Estimated by a model fitted to DFT

Calculations on P-6m2 MoP(10-11) on P21/m ZrSe3(001) with surrogate r²SCAN+rVV10 (remark: this method failed a lab check: work of separation) yield an interfacial work of separation of 1.36 J/m^2.
With surrogate r²SCAN+rVV10, we obtain for Pu2C3-type Y₂C₃(100) on a kesterite-type Cu₂ZnGeTe₄(001) substrate (remark: this method failed a lab check: work of separation) an interfacial work of separation of 2.23 J/m^2.
With surrogate r²SCAN+rVV10, we obtain for Chevrel-phase Mo₃Te₄(011̄2) on a monoclinic ZrS₃(001) substrate (remark: this method failed a lab check: work of separation) an interfacial work of separation of 0.18 J/m^2.
Calculations on rutile-type IrO₂(110) on a tetragonal K₂PtCl₄(001) substrate with surrogate r²SCAN+rVV10 (remark: this method failed a lab check: work of separation) yield an interfacial work of separation of 0.4 J/m^2.
Calculations on full-Heusler Co₂FeGa(100) on a monoclinic Gd₃BiO₃(100) substrate with surrogate r²SCAN+rVV10 (remark: this method failed a lab check: work of separation) yield an interfacial work of separation of 2.27 J/m^2.
With surrogate r²SCAN+rVV10, we obtain for L12 VRh₃(100) on a L12 Ni₃Si(100) substrate an interfacial work of separation of 5.19 J/m^2.
Calculations on Nb(110) on top of W₂C(101) with surrogate r²SCAN+rVV10 (remark: this method has passed no lab check, and failed one on pairs that react) yield an interfacial work of separation of 4.74 J/m^2.
Calculations on tetragonal CoPt(100) on a cubic CsPbF₃(100) substrate with surrogate r²SCAN+rVV10 (remark: this method failed a lab check: work of separation) yield an interfacial work of separation of 0.87 J/m^2.
Calculations on face-centered cubic Rh(100) on a hexagonal ZrB₂(112̄0) substrate with surrogate r²SCAN+rVV10 yield an interfacial work of separation of 5.31 J/m^2.
Calculations on Pnnm Ti2Se(100) on P63/mmc Zn(0001) with surrogate r²SCAN+rVV10 yield an interfacial work of separation of 2.32 J/m^2.
Calculations on Ru(0001) on Ta-ended TaB2(0001) (aluminium diboride structure) with surrogate r²SCAN+rVV10 (remark: this method has passed no lab check, and failed one on pairs that react) yield an interfacial work of separation of 6.06 J/m^2.
With surrogate r²SCAN+rVV10, we obtain for β-Co(100) on a ζ-Fe2N-type V₂C(111) substrate an interfacial work of separation of 4.47 J/m^2.
With surrogate r²SCAN+rVV10, we obtain for W(110) on top of TaB(101) (remark: this method has passed no lab check, and failed one on pairs that react) an interfacial work of separation of 4.78 J/m^2.
With surrogate r²SCAN+rVV10, we obtain for body-centered cubic V(100) on a chalcopyrite AgAlTe₂(110) substrate (remark: this method failed a lab check: work of separation) an interfacial work of separation of 2.17 J/m^2.
With surrogate r²SCAN+rVV10, we obtain for cubic YZn(110) on a monoclinic GaTe(201̄) substrate (remark: this method failed a lab check: work of separation) an interfacial work of separation of 0.68 J/m^2.
Calculations on trigonal TiTe₂(0001) on a hexagonal ZrNi₃(101̄1) substrate with surrogate r²SCAN+rVV10 yield an interfacial work of separation of 1.86 J/m^2.
With surrogate r²SCAN+rVV10, we obtain for hexagonal CdSe(112̄0) on a tetragonal ZnP₂(001) substrate an interfacial work of separation of 0.98 J/m^2.
With surrogate r²SCAN+rVV10, we obtain for orthorhombic CoAsS(010) on a Nowotny–Juza LiZnP(110) substrate an interfacial work of separation of 0.82 J/m^2.
Calculations on L12 Ni₃Si(100) on a tetragonal TiAl(001) substrate with surrogate r²SCAN+rVV10 yield an interfacial work of separation of 5.56 J/m^2.
With surrogate r²SCAN+rVV10, we obtain for cubic Si(100) on a mullite-type Bi₂Al₄O₉(010) substrate an interfacial work of separation of 1.41 J/m^2.
Calculations on Al(111) on top of YB-terminated YB₂(112̄1) with surrogate r²SCAN+rVV10 (remark: this method has passed no lab check, and failed one on pairs that react) yield an interfacial work of separation of 2.28 J/m^2.
With surrogate r²SCAN+rVV10, we obtain for monoclinic MgWO₄(010) on an InSe(0001) (P6₃/mmc) substrate an interfacial work of separation of 0.25 J/m^2.
Calculations on t-ZrO₂(100) on a trigonal Ge₂Sb₂Te₅(0001) substrate with surrogate r²SCAN+rVV10 yield an interfacial work of separation of 0.47 J/m^2.
With surrogate r²SCAN+rVV10, we obtain for rhombohedral LiPb(101̄1) on an orthorhombic YF₃(101) substrate (remark: this method failed a lab check: work of separation) an interfacial work of separation of 0.8 J/m^2.
Calculations on P42/mnm MoO2(101) on Pm-3m Ni3Si(110) with surrogate r²SCAN+rVV10 yield an interfacial work of separation of 2.79 J/m^2.
With surrogate r²SCAN+rVV10, we obtain for I-4 ZnIn2Se4(001) on Pnma CaZrO3(010) an interfacial work of separation of 1.13 J/m^2.
Calculations on monoclinic BiO₂(111) on a cubic CuI(110) substrate with surrogate r²SCAN+rVV10 yield an interfacial work of separation of 0.74 J/m^2.
With surrogate r²SCAN+rVV10, we obtain for CdI2-type PdTe₂(0001) on an InSe(0001) (P6₃/mmc) substrate (remark: this method failed a lab check: work of separation) an interfacial work of separation of 0.32 J/m^2.
With surrogate r²SCAN+rVV10, we obtain for P6/mmm CoSn(20-21) on P63/mmc Ti2InN(0001) an interfacial work of separation of 3.99 J/m^2.
With surrogate r²SCAN+rVV10, we obtain for Cmc21 WP2(021) on I41/a BaWO4(112) (remark: this method failed a lab check: work of separation) an interfacial work of separation of 0.61 J/m^2.
Calculations on cubic SrTe(100) on a tetragonal K₂PdCl₄(001) substrate with surrogate r²SCAN+rVV10 yield an interfacial work of separation of 0.24 J/m^2.
Calculations on hexagonal WC(101̄1) on an orthorhombic WP₂(010) substrate with surrogate r²SCAN+rVV10 yield an interfacial work of separation of 2.78 J/m^2.